Approximate values: calculated results with some random noise added.

The approximate HSE06+SOC result for the shift in the Schottky barrier for electrons of As for Si in plane 4 (site 2, with 2 Ge and 2 Si as neighbours) at a contact of amorphous Ti0.62(Si,Ge)0.38 on Si0.5Ge0.5, sample 1 is -0.73 eV.
We report the approximate r2SCAN meta-GGA solute–vacancy pair binding energy (negative = repulsive) for Mg migration by the vacancy mechanism in Ta (Im-3m, bcc, on Ta's site, paired with a vacancy of Ta) as about 0.21 eV.
For reference, the approximate r2SCAN meta-GGA band offset shift (Si0.5Ge0.5 − Ge) for O_i at the Si0.5Ge0.5/Ge(001) heterointerface (1.55×10¹⁴ per cm²) (remark: the alloy is an ordered stand-in) is 0.1 eV.
For B in place of Ga or In at the interface of In0.25Ga0.75N on GaN(0001) (2.85×10¹⁴ per cm²), the approximate r2SCAN meta-GGA change in band lineup (In0.25Ga0.75N minus GaN) is about -0.13 eV.
Going by approximate HSE06+SOC, the conduction-band offset (In0.875Ga0.125P minus InP) for an InP/Ga0.125In0.875P heterostructure, coherently strained to (001)-oriented AlP0.4375Sb0.5625 should be -0.1 eV.
If approximate HSE06 hybrid DFT is used for B at the Si position neighboring vanadium at the Si position in 4H-carborundum (P63mc), the resulting E_bind for neutral pair from neutral constituents (isolated defects minus complex) is about 1.51 eV.
The approximate PBE0 value of the transition level ε(0/-) measured from the VBM for a Hf–Zr defect pair (Hf_Al–Zr_Al) in aluminium nitride (AlN) is 5.6 eV.
What does approximate r2SCAN meta-GGA give for the energy change on moving the impurity from the main interface site to the Si site in the first atomic layer of Si0.5Ge0.5 of the Si0.5Ge0.5/Si(110) heterojunction with B on an interfacial Ge or Si site (1.19×10¹⁴ per cm²) (remark: the alloy is an ordered stand-in)? 0.08 eV.
With approximate r2SCAN+rVV10, the W_sep for the Al4C3(0001)/CrN(100) interface is 2.46 J m⁻².
Approximate r2SCAN meta-GGA puts the site energy when replacing indium in the second atomic layer of In0.5Ga0.5As, with the main interface site taken as zero for Be in place of Ga or In at the interface of In0.5Ga0.5As on InP(001) (1.43×10¹⁴ per cm²) at 0.12 eV.
The approximate r2SCAN+rVV10 with HSE06 band edges functional places the n-type SBH for ThGe(100) on In4Te3(010) (remark: this method failed a lab check: a barrier's change between two metals on one substrate) at about 0.51 eV.
Within approximate r2SCAN (VASP, relaxed), the impurity segregation energy from the bulk for In-doped a-Ti0.50(Si,Ge)0.50/Si0.5Ge0.5 contact sample 17 (dopant on Si site 1, plane 4, coordination: 2 Ge + 2 Si) comes to -0.34 eV.
In this work, the rigid work of separation for Ru(10-11)/1L-ZrNCl at the approximate r2SCAN+rVV10 level is 0.97 J m⁻².
